Estimates, from a fitted model

For each compound: ML-estimated bulk modulus [GPa]; ML-estimated Debye temperature [K]
Pb0.75In0.25 | 39.1, 103
Si17N10 | 119, 733
Sr0.1Ca0.9F2 | 81, 483
OsCl1.7I0.3O | 38.4, 189
Pd2W3N | 346, 360
Ir0.78Ru0.22 | 336, 425
Sn2TeSe4 | 24.0, 169
FeH2WO5 | 60, 331
EuCrP3 | 77, 346
CsMgF3 | 44.4, 324
Gd0.92Y0.08Pd3B0.44 | 147, 257
YZr13 | 86, 267
Sr3V2Te7 | 34.7, 164
Br2O5 | 17.1, 222
Re7Te3 | 84, 192
YBrO | 42.9, 261
Co4SiC4 (P6_3mc, #186) | 221, 588
MgTa2 | 135, 275
SrBPCl10 | 13.2, 175
ordered K0.5Na0.5Ge2RhO6 | 91, 422
Al0.7014In0.003Co0.3006HO2 (Pnma, #62) | 140, 783
RbI3 | 6.3, 91.2
CsPb2I5 | 10.5, 96.1
AlCFe3Ge | 172, 473
CaSO3 | 57, 411
Hg2Sb6 (P2_1/c, #14) | 40.0, 148
YbCuO2 | 121, 309
MnAs2 | 68, 352
NaCdF3 | 57, 326
Ni3Mo2H2SeO13 | 71, 394
Ca2NbClO4 | 68, 389
Li0.07Co0.93O | 173, 508